A dilute Zn impurity in fcc indium metal was studied in ML-r²SCAN, where its solution energy E_sol (elemental solute reference) equals 0.40 eV.
Within ML-r²SCAN, a dilute Pt impurity in hexagonal titanium (Ti) (P6₃/mmc, hexagonal) is found to have a solution energy E_sol (elemental solute reference) of -1.80 eV.
A dilute Mg impurity in bcc niobium metal was studied in ML-r²SCAN, where its solution energy E_sol (elemental solute reference) equals 0.73 eV.
A dilute As impurity in alpha-wolfram was studied in ML-r²SCAN, where its solution energy E_sol (elemental solute reference) equals 1.93 eV.
Within ML-r²SCAN, a dilute Ag solute in Sn (I41/amd) is found to have a solution energy E_sol (elemental solute reference) of 0.42 eV.
A dilute Ni impurity in cubic germanium (Ge) (Fm3̄m, cubic) was studied in ML-r²SCAN, where its solution energy E_sol (elemental solute reference) equals 0.29 eV.
Within ML-r2SCAN+rVV10, a dilute Cu impurity in elemental bismuth-II is found to have a solution energy E_sol (elemental solute reference) of 1.14 eV.
Within ML-r²SCAN, a dilute Ti impurity in cubic molybdenum (Mo) (Im3̄m, cubic) is found to have a solution energy E_sol (elemental solute reference) of -0.98 eV.
Within ML-r²SCAN, a dilute Ti impurity in cubic iridium (Ir) (Fm3̄m, cubic) is found to have a solution energy E_sol (elemental solute reference) of -2.86 eV.
Within ML-r²SCAN, a dilute Ag impurity in hexagonal hafnium metal (Hf) (P6₃/mmc, hexagonal) is found to have a solution energy E_sol (elemental solute reference) of 0.45 eV.
Within ML-r²SCAN, a dilute Bi impurity in hexagonal yttrium (Y) (P6₃/mmc, hexagonal) is found to have a solution energy E_sol (elemental solute reference) of -1.90 eV.